Estimated by a model fitted to DFT

4H-SiC, Te on the C sublattice next to the Ni-on-C substitution by ML-predicted HSE06 -> binding energy of the neutral pair 2.05 eV
corundum (Al2O3), Ca on Al's site next to P on Al's site by ML-estimated HSE06 -> binding energy (positive if they attract) (Ca_Al(-1) + P_Al(-4) → Ca_Al–P_Al(-5)) -0.85 eV